{"compound": "gallium phosphide/AlAs₀.₇₅P₀.₂₅ heterojunction on In₀.₇₅Al₀.₂₅P(001)", "method": "ML-HSE06 + spin-orbit coupling", "estimated first layer's gap [eV]": 1.05}
{"compound": "monoclinic Mg₂Si₅N₈", "space_group": "Cc", "method": "ML-DFT (r2SCAN)", "highest longitudinal phonon frequency at gamma [cm-1]": 1161}
{"compound": "Sr4Al7Pt7O36", "space_group": "P-1", "method": "ML-DFT (r2SCAN)", "Young's modulus [GPa]": 175}
{"compound": "MnTcO3F2", "space_group": "Cmcm", "method": "ML-r²SCAN+U", "Curie Weiss temperature [K]": -178}
{"compound": "monoclinic CsTl₂P₅O₁₆", "space_group": "Pc", "method": "ML-r²SCAN+U", "estimated least direct gap slope with log volume [eV]": -3.58}
{"compound": "orthorhombic rubidium calcium iodide (RbCaI₃)", "space_group": "Pnma", "method": "ML-r²SCAN+rVV10 shifted to the HSE06 gap", "refractive index at 589 nm": 1.89}
{"compound": "Zn2IrGa3", "space_group": "P63/mmc", "method": "ML-DFT (r2SCAN)", "width of hyperbolic range [eV]": 0.000}
{"compound": "tetragonal Mn-Cu-Pd compound Mn₁₂Cu₇Pd", "space_group": "P4/mmm", "method": "ML-DFT (r2SCAN)", "remark": "probably metallic, and in good metals electrons carry most of the heat", "minimum lattice thermal conductivity [W/(m K)]": 1.01}
{"compound": "rhombohedral potassium holmium bromide (K₃Ho₂Br₉)", "space_group": "R3̄c", "method": "ML-r²SCAN+rVV10", "remark": "4f levels left out", "gap slope with pressure [meV/GPa]": -122}
{"compound": "monoclinic Sb₂HgGeSeS₃", "space_group": "Cm", "method": "ML-DFT (r2SCAN)", "birefringence": 0.570}
{"compound": "rhombohedral perovskite-structured lanthanum aluminate (101̄4)–rhodium(001) interface", "method": "ML-r²SCAN+rVV10", "remark": "this method failed a lab check", "work of adhesion (at most twice the metal's surface energy) [J/m²]": 1.70}
{"compound": "orthorhombic RaAsF₅", "space_group": "Pbcm", "method": "ML-DFT (r2SCAN)", "isochoric specific heat at 298 K [J/(g K)]": 0.399}
{"compound": "tetragonal Mg-Ti-Al compound MgTiAl₂", "space_group": "P4/mmm", "method": "ML-DFT (r2SCAN)", "states at the Fermi level [per eV per atom]": 0.336}
{"compound": "orthorhombic holmium tin aluminum silicide (Ho₃Sn₃AlSi₂)", "space_group": "Pnma", "method": "ML-DFT (r2SCAN)", "Young's modulus [GPa]": 98}
{"compound": "BaO-terminated cubic perovskite-structured barium stannate (001)–sodium(110) interface", "method": "ML-r²SCAN+rVV10", "spacing [Å]": 2.62}
{"compound": "tetragonal AgCuInGaTe₄", "space_group": "I4̄", "system": "H interstitial defect", "method": "ML-r²SCAN+rVV10, against HSE06's band edges", "defect's deepest level, from the nearer band edge [eV]": 0.432}